Properties predicted by machine learning for real and hypothetical materials.

ML-HSE06 run on orthorhombic Au1 S3 Y1 in #62 finished: refractive index n = 2.70